| Compound | Symmetry | System | Functional | Remark | Result |
|---|---|---|---|---|---|
| In0.125Al0.75Ga0.125As/Si0.3125Ge0.6875 on GaAs(110) | - | - | ML-HSE06 + SOC | this method failed a lab check | hole barrier from the first layer into the second -0.8 eV |
| La2O3-Al2O3-GeO2-TiO2 glass (molar ratio 40.5:31.9:15.5:12.1) | - | - | ML-r2SCAN | a learned potential made the glass | predicted gap with tail states 3.9 eV |
| In2AsP(110)/YNi3 interface | - | - | ML-r2SCAN | - | interface energy -0.5 J/m² |
| Sr2Al7HW9N20 | P-1 | - | ML-r2SCAN | - | energy of formation -1.0 eV/atom |
| Hg3GaB6PO12 | R3m | - | ML-HSE06 | - | electronic permittivity 3.8 |
| Ni17O24 | P2/m | - | ML-HSE06 | - | predicted band gap 1.6 eV |
| AlLu/Al2O3 | - | - | ML-r2SCAN | a learned potential made the glass | unrelaxed work of separation 2.9 J/m² |
| Sc2Si2O7(111) with a TiAl(101) overlayer | - | - | ML-r²SCAN+rVV10 | this method failed a lab check | work of separation 1.4 J/m² |
| amorphous Si63Nb28Pb9 oxide | - | - | ML-r²SCAN with HSE06's shift | a learned potential made the glass; this method failed a lab check | predicted Tauc gap 4.6 eV |
| NbWGe | Pnma | (210)-oriented surface | ML-RPBE | - | adsorption energy of N by RPBE -1.4 eV |
| Si0.53B0.37La0.1O1.11N0.43 glass | - | - | ML-r²SCAN+rVV10 | a learned potential made the glass | Young's modulus 81 GPa |
| Al0.48Si0.3La0.22O0.93N0.48 glass | - | - | an ML model of a learned potential | - | density 3.9 g/cm³ |
| KNaTi6O13 | P312 | - | ML-DD-RSH-CAM with spin-orbit coupling | - | predicted band gap 5.9 eV |
| BaSe(100) on a KMgF3(100) substrate | - | - | ML-r²SCAN+rVV10 with HSE06 band edges | - | valence offset (film less substrate) 4.8 eV |
| Cs4TiSi4 | Cmcm | Si vacancy migration, path: the easiest | ML-r²SCAN on a learned potential's paths | - | migration barrier 1.2 eV |
| Hf3Cu | Cmcm | (110) surface | ML-r²SCAN+rVV10 | - | surface energy 2.2 J/m2 |
| Cs2NpBr4Cl2 | C2/m | - | ML-r²SCAN+rVV10 | - | hole mass 8 m_e |
| Si0.62Al0.3Y0.08O0.74N0.71 glass | - | - | ML-r²SCAN+rVV10 | a learned potential made the glass | density 3.1 g/cm³ |
| Ca5OTe4 | Imm2 | - | ML-r²SCAN+rVV10 | - | hole mass 0.8 m_e |
| SrN2O6(111) on MgCN2(01-12) | - | - | ML-r²SCAN+rVV10 | this method failed a lab check | work of separation 0.4 J/m² |
| K0.5Na0.5TaO3/La0.5Bi0.5Al0.5Ga0.5O3 heterojunction, strained to CaHfO3 (001) | - | - | an ML model of a dielectric-dependent hybrid + SOC | this method failed a lab check | electron barrier from the first layer into the second 0.7 eV |
| Al23Ge6RuO48 | Pm | - | ML-r2SCAN | - | energy of formation -2.9 eV/atom |
| NiMnSb(110)/GaP(110) contact | - | - | ML-r²SCAN+rVV10 with HSE06 band edges | this method failed a lab check | electron barrier 1.2 eV |
| Dy2ZnS4 | Pnma | Zn on the S site | ML-r²SCAN with HSE06 band edges | further charges may be stable; 4f levels left out | transition level above valence band (0/-1) 3.2 eV |
| BaAc2S4 | Pnma | (001)-oriented surface, from the bulk band edges | ML-HSE06 | - | ionization energy 5.9 eV |
| Zr6FeAl2 on AlGaN2(10-10) | - | - | ML-r²SCAN with HSE06 band edges | this method failed a lab check | electron barrier 1.6 eV |
| CaGd2TiO6 | P21/c | (010)-oriented surface | ML-RPBE | - | adsorption energy of O by RPBE 1.9 eV |
| Nb2Zn9Te3Mo3O32 | R3 | at 300 K | ML-r2SCAN | - | isotopically pure lattice thermal conductivity 1.9 W/(m K) |
| Ba2TaN3 | Cmcm | (010)-oriented surface | ML-r2SCAN | - | ionization energy 2.0 eV |
| CdZn3Te4 | P-43m | - | ML-r2SCAN | - | electronic permittivity by r2SCAN 7.7 |
| Al0.75Ga0.25P/GaAs0.375P0.625 on GaP(001) | - | - | ML-HSE06 + SOC | this method failed a lab check | electron barrier from the first layer into the second 0.5 eV |
| HfCO4 | R-3 | - | ML-r²SCAN+rVV10 | - | hole mass 5 m_e |